Estimates, from a fitted model

Each compound, then its ML-estimated electron work function [eV]
La0.6Sr0.4MnO3 = 4.68
ScNb = 3.82
V3Te2 = 4.21
AgK₂Cl₃ = 4.24
PbBi₃Se₃Br₃Cl₂ = 5.13
Ga₄S₃ = 4.66
Au₃Al = 4.84
Co₀.₁Ir₀.₉ = 5.37
bismuth selenide chloride = 5.16
ZnTaSb = 4.50
CuMg₂S₃ = 5.04
Co₃Se₂ = 4.81
Li2Sm (P63/mmc) = 2.68
GaCe2 = 2.60
tricobalt nitride = 4.54
GaS₂ = 5.32
BaFe1.82Co0.18As2 = 3.19
Co2O = 4.59
Ti₀.₇₅Mn₀.₂₅C₀.₉₆ = 3.91
Al₄Yb = 3.79
B₂Te₂S = 4.87
Ti₀.₉₇Nb₀.₀₃C₀.₉₆ = 4.36
Ta₃Bi₂Se₆ = 4.67
La₀.₁Sr₀.₉B₆ = 2.94